# Machine-learning estimates for known or invented materials (not first-principles results)

ML-HSE06 gives Ba5La3Te8 (barium lanthanum telluride) (R-3m) an estimated VBM–CBM gap of 0.00 eV.